* Ni(001) on NaF(001) (rock salt structure): ML-r²SCAN+rVV10 with HSE06 band edges electron barrier 3.7 eV
* Sb(0001) on Sr-ended SrSnO3(010) (orthorhombic perovskite structure): ML-r²SCAN+rVV10 with HSE06 band edges electron barrier 1.5 eV
* AlN(11−20) (wurtzite structure) with a Rh(001) overlayer: ML-r²SCAN+rVV10 with HSE06 band edges electron barrier 3.3 eV
* MgGa2O4(001) (spinel structure) with a Nb(110) overlayer: ML-r²SCAN+rVV10 with HSE06 band edges electron barrier 0.8 eV
* Ti-terminated PbTiO3(100) (tetragonal perovskite structure) with a Ta(110) overlayer: ML-r²SCAN+rVV10 with HSE06 band edges electron barrier 0.3 eV
* Si3N4(10−10) (α-silicon nitride structure) with an Y(0001) overlayer: ML-r²SCAN+rVV10 with HSE06 band edges electron barrier 3.3 eV
* SiC(110) (zinc blende structure) with a Cr(110) overlayer: ML-r²SCAN+rVV10 with HSE06 band edges electron barrier 0.5 eV
* TiO2-terminated BaTiO3(001) (cubic perovskite structure) with a Mo(110) overlayer: ML-r²SCAN+rVV10 with HSE06 band edges electron barrier 0.0 eV
* TiO2(101) (rutile structure) with an Os(0001) overlayer: ML-r²SCAN+rVV10 with HSE06 band edges electron barrier 0.8 eV
* YVO4(110) (zircon structure) with a Re(0001) overlayer: ML-r²SCAN+rVV10 with HSE06 band edges electron barrier 0.4 eV
* YAlO3(001) (orthorhombic perovskite structure) with a Ti(0001) overlayer: ML-r²SCAN+rVV10 with HSE06 band edges electron barrier 2.5 eV
* ZnWO4(010) (wolframite structure) with a NiAl(110) overlayer: ML-r²SCAN+rVV10 with HSE06 band edges electron barrier 0.4 eV
* SrF2(110) (fluorite structure) with a Pb(001) overlayer: ML-r²SCAN+rVV10 with HSE06 band edges electron barrier 4.1 eV
* Sn(100) on NaTaO3(010) (orthorhombic perovskite structure): ML-r²SCAN+rVV10 with HSE06 band edges electron barrier 0.4 eV
* Bi(0001) on PbWO4(101) (scheelite structure): ML-r²SCAN+rVV10 with HSE06 band edges electron barrier 2.1 eV
* Sc2O3(110) (bixbyite structure) with a Na(110) overlayer: ML-r²SCAN+rVV10 with HSE06 band edges electron barrier 1.2 eV
* LaAlO3(11−20) (rhombohedral perovskite structure) with a Tl(0001) overlayer: ML-r²SCAN+rVV10 with HSE06 band edges electron barrier 1.3 eV
* YVO4(100) (zircon structure) with a W(110) overlayer: ML-r²SCAN+rVV10 with HSE06 band edges electron barrier 0.4 eV
* Fe(110) on Mg2SiO4(100) (olivine structure): ML-r²SCAN+rVV10 with HSE06 band edges electron barrier 3.1 eV
* MgWO4(−111) (wolframite structure) with an Ag(111) overlayer: ML-r²SCAN+rVV10 with HSE06 band edges electron barrier 0.6 eV
* LiNbO3(11−20) (lithium niobate structure) with a Mo(110) overlayer: ML-r²SCAN+rVV10 with HSE06 band edges electron barrier 0.9 eV
* ScPO4(100) (zircon structure) with a TiN(001) overlayer: ML-r²SCAN+rVV10 with HSE06 band edges electron barrier 1.2 eV
* Hf-terminated SrHfO3(101) (orthorhombic perovskite structure) with an AgMg(110) overlayer: ML-r²SCAN+rVV10 with HSE06 band edges electron barrier 1.9 eV
* LiCl(001) (rock salt structure) with a Ga(010) overlayer: ML-r²SCAN+rVV10 with HSE06 band edges electron barrier 4.4 eV
* Sn-terminated SrSnO3(010) (orthorhombic perovskite structure) with a TiAl(101) overlayer: ML-r²SCAN+rVV10 with HSE06 band edges electron barrier 0.1 eV
* YOF(0001) (rhombohedral oxyfluoride structure) with a Nb(110) overlayer: ML-r²SCAN+rVV10 with HSE06 band edges electron barrier 2.3 eV
* LiGaO2(010) (β-NaFeO2 structure) with a Pt(001) overlayer: ML-r²SCAN+rVV10 with HSE06 band edges electron barrier 2.1 eV
* In(101) on MgSiN2(010) (β-NaFeO2 structure): ML-r²SCAN+rVV10 with HSE06 band edges electron barrier 2.8 eV
* Mg2SiO4(100) (olivine structure) with a V(110) overlayer: ML-r²SCAN+rVV10 with HSE06 band edges electron barrier 2.3 eV
* ZrO2-terminated BaZrO3(001) (cubic perovskite structure) with a CuPd(110) overlayer: ML-r²SCAN+rVV10 with HSE06 band edges electron barrier 2.1 eV
* Li(110) on SrHfO3(001) (orthorhombic perovskite structure): ML-r²SCAN+rVV10 with HSE06 band edges electron barrier 0.9 eV
* ZrO2(−111) (baddeleyite structure) with an Al3Sc(111) overlayer: ML-r²SCAN+rVV10 with HSE06 band edges electron barrier 1.2 eV